1. Mo3YBa4O12 [Immm, orthorhombic]: ML-hybrid DFT (HSE06) estimated energy gap 0.72 eV
2. (0001)-oriented Bi2CdK4 surface [R-3m, rhombohedral]: ML-r2SCAN+rVV10 surface energy per unit area 0.19 J m⁻²
3. CaTa4Fe3Ge8 [Cmmm]: ML-DFT (r2SCAN) ω_p 2.28 eV
4. NiAl(110) coating on La-terminated X1 oxyorthosilicate-structured La2SiO5(010): ML-r2SCAN+rVV10 with HSE06 band edges Schottky barrier Φ_n 2.22 eV
5. P63/mmc Ti(10-11) on P42/mmc PtS(101): ML-r2SCAN+rVV10 (remark: this method failed a lab check) work per unit area to separate the interface into two free surfaces 4.28 J m⁻²
6. Mg6SiO8 [C2, monoclinic]: ML-DFT (r2SCAN) enthalpy of formation -2.95 eV atom⁻¹
7. (11-20)-oriented Co2AuSi3 surface [P6/mmm, hexagonal]: an ML model of the study of adsorption in HSE06 (starting from r2SCAN's structures) HSE06 ΔE_ads(S) -1.19 eV
8. In2SnBi2 [C2/m]: ML-r2SCAN+rVV10 enthalpy of formation 0.09 eV atom⁻¹
9. In0.1875Al0.8125As0.8125P0.1875/AlAs on AlAs(001): ML-HSE06+SOC (remark: this method failed a lab check) electron barrier from In0.1875Al0.8125As0.8125P0.1875 into AlAs -0.02 eV
10. VNa3O2S2 [Pbca, orthorhombic]: ML-DFT (r2SCAN) elastic shear modulus 16.8 GPa
11. AlZnCdAg7Te7S9 [I-4]: ML-r2SCAN+rVV10 hole effective mass 1.39 mₑ
12. (001)-oriented ScP3O9 surface [P21/m, monoclinic], from the bulk band edges: ML-hybrid DFT (HSE06) ionization potential 9.54 eV